Surrogate-model predictions

crystal; theory; remark; W_sep [J/m2]
Re (0001) bonded to Li2O (111) (antifluorite structure); estimated r2SCAN+rVV10; this method failed a lab check: a work of adhesion's change between two substrates; 0.65
hexagonal Mg (10-10)/cubic LaRh2 (111) stack; estimated r2SCAN+rVV10; -; 2.16
cubic LaPd3 (110)/tetragonal ZnSnAs2 (110) stack; estimated r2SCAN+rVV10; this method failed a lab check: work of separation; 2.23
tetragonal BaNb4O6 (100)/cubic LaSe (100) stack; estimated r2SCAN+rVV10; -; 2.14
tetragonal Mo3B2 (100)/cubic K2Te (110) stack; estimated r2SCAN+rVV10; this method failed a lab check: work of separation; 1.23
C2/m NbSb2(20-1) on P4/mmm FePd(001); estimated r2SCAN+rVV10; -; 3.11
hexagonal PtSn (10-10)/tetragonal BiOF (001) stack; estimated r2SCAN+rVV10; this method failed a lab check: work of separation; 0.36
I41/amd Mo2N(001) on Fm-3m KI(110); estimated r2SCAN+rVV10; this method failed a lab check: work of separation; 0.46
orthorhombic ScAlN2 (110) [wurtzite (10-10)]/tetragonal MgSiAs2 (110) stack; estimated r2SCAN+rVV10; -; 1.31
cubic CdS (110)/rhombohedral ZnTiO3 (10-14) stack; estimated r2SCAN+rVV10; -; 0.69
cubic TiRe (111)/cubic VTc (110) stack; estimated r2SCAN+rVV10; -; 5.24
cubic Ir (110)/cubic NbO (100) stack; estimated r2SCAN+rVV10; -; 5.3
tetragonal In (110)/cubic Gd2Ti2O7 (100) stack; estimated r2SCAN+rVV10; this method failed a lab check: work of separation; 0.72
orthorhombic AlInN2 (100) [wurtzite (11-20)]/cubic BaO (100) stack; estimated r2SCAN+rVV10; -; 2.11
Mo(110) on PtSi(011) (MnP structure); estimated r2SCAN+rVV10; this method has passed no lab check, and failed one on pairs that react; 3.83
Ce (001) bonded to GeO2 (100) (rutile structure); estimated r2SCAN+rVV10; this method failed a lab check: a work of adhesion's change between two substrates; 4.19
orthorhombic Mo2C (010)/cubic Mg2Sn (110) stack; estimated r2SCAN+rVV10; this method failed a lab check: work of separation; 2.63
cubic Cu3Au (110)/HfO2 (110) [Pca21] stack; estimated r2SCAN+rVV10; this method failed a lab check: work of separation; 1.85
tetragonal NbIr (110)/orthorhombic La3TaO7 (100) stack; estimated r2SCAN+rVV10; this method failed a lab check: work of separation; 1.74
hexagonal Co (10-11)/cubic ErNiSb (110) stack; estimated r2SCAN+rVV10; this method failed a lab check: work of separation; 2.84
orthorhombic Mo2C (101)/trigonal Sm2O2S (0001) stack; estimated r2SCAN+rVV10; this method failed a lab check: work of separation; 2.14
Fm-3m Cs2PtCl6(110) on P4/nmm LaOF(100); estimated r2SCAN+rVV10; -; 0.33
Ba (110) bonded to KTaO3 (110) (cubic perovskite structure); estimated r2SCAN+rVV10; this method failed a lab check: a work of adhesion's change between two substrates; 1.25
orthorhombic Cu3Sn (100)/cubic TbMg (110) stack; estimated r2SCAN+rVV10; -; 2.22
hexagonal V2GaC (10-10)/tetragonal HfSiO4 (100) stack; estimated r2SCAN+rVV10; this method failed a lab check: work of separation; 0.67
cubic Nb (110)/tetragonal Sm2O2Te (103) stack; estimated r2SCAN+rVV10; this method failed a lab check: work of separation; 1.92
hexagonal Ti2AlN (0001)/rhombohedral KLaO2 (10-14) stack; estimated r2SCAN+rVV10; this method failed a lab check: work of separation; 0.89
tetragonal Nb4O5 (100)/rhombohedral TlSbTe2 (10-14) stack; estimated r2SCAN+rVV10; this method failed a lab check: work of separation; 2.13
cubic PmPo (100)/hexagonal Hf (0001) stack; estimated r2SCAN+rVV10; -; 2.08
orthorhombic ZrSi2 (010)/cubic RbBr (100) stack; estimated r2SCAN+rVV10; this method failed a lab check: work of separation; 0.28
tetragonal IrO2 (101)/tetragonal FePd (001) stack; estimated r2SCAN+rVV10; -; 5
P63/m Nb3Te4(10-10) on R-3m Sb2Te2Se(0001); estimated r2SCAN+rVV10; this method failed a lab check: work of separation; 0.71